Machine-learning estimates, not calculations

CsAgO(101) [I4/m] on CrCl3(0001) [R-3] by estimated r²SCAN+rVV10 → work of separation 0.2 J m-2
FePd(001) [P4/mmm] on CuGaS2(103) [I-42d] by estimated r²SCAN+rVV10 (remark: this method failed a lab check: work of separation) → work of separation 2.6 J m-2
interface between V(110) and HfSiO4(100) by estimated r²SCAN+rVV10 (remark: this method failed a lab check: a work of adhesion's change between two substrates) → work of separation 1.7 J m-2
Cu2HgSiS4(010) [Pmn21] on AlGaN2(010) [Pmc21] [wurtzite (10-10)] by estimated r²SCAN+rVV10 → work of separation 0.7 J m-2